Surrogate-model predictions

1. ZnTe (space group F-43m), As on Zn's site next to interstitial Fe: estimated HSE06 energy released by the reaction As_Zn(0) + Fe_i(0) → As_Zn–Fe_i(0) 0.53 eV
2. ZnS (space group F-43m), Ru interstitial, q = +1, zinc-blende: ML-r2SCAN kinetic barrier to long-range diffusion 0.64 eV
3. hexagonal La2O3 (space group P-3m1), vacant O site beside Ti replacing a La atom: ML-HSE06 (remark: shallow levels aren't counted) 0/-1 level relative to the VBM 4.5 eV
4. 2H-MoS2 (space group P63/mmc), Li at a Mo site beside In at a Mo site: ML-HSE06 binding energy, neutral complex from neutral partners 0.89 eV
5. ZnO, P_O–V_O complex in the +1 charge state, wurtzite: ML-predicted r2SCAN migration barrier 1.76 eV
6. zinc-blende GaP (space group F-43m), As substituting for P in the first coordination shell of the Te-on-P substitution: ML-estimated HSE06 binding energy (positive if they attract) (As_P(0) + Te_P(+1) → As_P–Te_P(+1)) -0.04 eV
7. GaAs, P_Ga bound to a nearest-neighbour Ga vacancy with charge -1, zinc-blende: ML-estimated r2SCAN kinetic barrier to long-range diffusion 2.76 eV
8. α-quartz SiO2, first-neighbour pair formed by the Si vacancy and the Lu-on-Si substitution: ML-HSE06 binding energy (positive if they attract) (Lu_Si(0) + v_Si(0) → Lu_Si–v_Si(0)) 3.47 eV
9. beta-SiC, first-neighbour pair formed by Ge on the Si sublattice and Be at a site normally held by Si: ML-HSE06 (remark: shallow levels aren't counted) position of the 0/-1 level above the VBM 0.42 eV
10. diamond cubic Si (space group Fd-3m), extra Cl atom between lattice sites immediately neighbouring a single Cr interstitial: ML-HSE06 (remark: shallow levels aren't counted) (+1/0) level measured from the valence band maximum 0.99 eV
11. monoclinic ZrO2, B_Zr substitution next to a vacant O site: ML-predicted HSE06 (remark: shallow levels aren't counted) transition level above valence band (-1/-2) 5 eV
12. alpha-Al2O3 (space group R-3c), 1NN complex of substitutional Sr on the Al site with one Ga atom in place of a host Al atom: surrogate HSE06 neutral binding energy 0.15 eV
13. beta-Si3N4 (space group P63/m), nearest-neighbour pair of the Ga_N substitutional defect and substitutional Ge on the Si site: estimated HSE06 (remark: shallow levels aren't counted) (+3/+2) level measured from the valence band maximum 0.13 eV
14. litharge-type SnO, single C atom replacing O paired with the W-on-Sn substitution at nearest-neighbour distance: surrogate HSE06 complex binding energy for total charge +2 0.63 eV
15. rutile GeO2 (space group P42/mnm), first-neighbour pair formed by a single Ba atom replacing Ge and As at a site normally held by Ge: ML-predicted HSE06 binding energy (positive if they attract) (As_Ge(+1) + Ba_Ge(+1) → As_Ge–Ba_Ge(+2)) 0.32 eV
16. α-GaN, nearest-neighbor pair of a F atom at an interstitial site and substitutional As on the N sublattice: ML-estimated HSE06 binding energy (positive if they attract) (between neutral defects) 0.71 eV
17. C, +2 state of Si_i, diamond-cubic: estimated r2SCAN migration energy 3.51 eV
18. rutile SnO2, Cl_O-N_O pair: ML-estimated HSE06 (remark: shallow levels aren't counted) E_C − ε(+1/0) 1.02 eV
19. monoclinic HfO2, Mo on Hf's site next to interstitial Co: surrogate HSE06 binding energy (positive if they attract) (Fermi level at mid-gap) 0.03 eV
20. cubic Sc2O3, Ba_Sc substitution next to N substituting for O: estimated HSE06 (remark: shallow levels aren't counted) ε(+5/+4) above the valence band maximum 0.2 eV
21. crystalline InGaZnO4, with Ga and Zn ordered in rows, Ca on Ga's site next to Mg on In's site: surrogate HSE06 binding energy in the neutral charge state 0.46 eV
22. Hf0.5Zr0.5O2 in hafnia's polar orthorhombic form, with Hf and Zr in alternate (001) planes, first-neighbour pair formed by an extra O atom between lattice sites and P at a site normally held by Hf: ML-HSE06 neutral binding energy 2.5 eV
23. Ga2O3, mobile interstitial Lu carrying total charge +3, β-phase: ML-HSE06 diffusion barrier 1.31 eV
24. YF3, mobile interstitial N in the -1 charge state, orthorhombic: estimated r2SCAN long-range migration barrier 0.72 eV
25. rutile TiO2 (space group P42/mnm), complex of the Sn_Ti substitutional defect and the Ca-on-Ti substitution at nearest-neighbour separation: ML-estimated HSE06 (remark: shallow levels aren't counted) 0/-2 charge-state transition energy above the VBM 0.57 eV
26. bixbyite In2O3 (space group Ia-3), complex of gallium on the indium site and sodium substituting for indium: ML-HSE06 (remark: shallow levels aren't counted) transition level above valence band (-1/-2) 1.31 eV
27. 2H-WSe2 (space group P63/mmc), C on Se's site next to Mo on W's site: estimated HSE06 (remark: shallow levels aren't counted) position of the -1/-2 level above the VBM 1.33 eV
28. hafnon, HfSiO4, complex of Zr substituting for Si and a N atom at an interstitial site: ML-estimated HSE06 binding energy (positive if they attract) (Fermi level at mid-gap) 0.64 eV
29. zinc-blende GaSb (space group F-43m), Hf on Ga's site next to Ti on Ga's site: ML-predicted HSE06 binding energy for all-neutral constituents -0.04 eV
30. h-BN (space group P63/mmc), F on N's site next to Sn on B's site: ML-predicted HSE06 (remark: shallow levels aren't counted) E(+1/0) − E_VBM 3.91 eV
31. BeO, +2 state of the Pt interstitial, wurtzite: ML-predicted HSE06 migration barrier 1.71 eV
32. rhombohedral YOF, +6 state of the interstitial W atom: surrogate r2SCAN migration barrier 2.47 eV